Estimated by a model fitted to DFT

Q: What does ML-estimated r²SCAN+rVV10 give for C2/m TaSb2(20-1) on P4/nmm BaHfN2(001) (remark: this method failed a lab check: work of separation)?
A: The work per unit area to separate the interface into two free surfaces is 0.87 J/m².

Q: What does ML-estimated r²SCAN+rVV10 give for TiSi2(021) (Cmcm)/YSF(10-10) (remark: this method failed a lab check: work of separation)?
A: The work per unit area to separate the interface into two free surfaces is 0.62 J/m².